Estimates for ideal, clean interfaces

According to surrogate r2SCAN+rVV10, a film of copper monotelluride (001) (Pmmn) on palladium monosilicide (101) (Pnma) has a work per unit area to separate the interface into two free surfaces of 0.76 J/m^2.